Estimates, from a fitted model

For each compound: ML-estimated index of refraction; ML-estimated band-gap energy [eV]; ML-estimated fusion temperature [K]
Ba3Ti3Fe2O12 = 2.09 2.35 1731
Zn0.9719Be0.0301Te0.97Sb0.028 = 2.81 2.24 1414
rubidium strontium molybdenum oxide (Rb2Sr2Mo3O12) = 1.72 4.23 1238
NH4Mn0.75Cu0.25F3 = 1.48 3.92 550
BS3O3F15 = 1.30 8.43 226
K2Tb2CO2 = 2.35 1.55 1579
strontium ruthenium tungsten oxide (SrRuWO6) = 2.39 0.91 1531
dysprosium bismuth oxide (Dy8Bi2O15) = 2.12 3.23 2128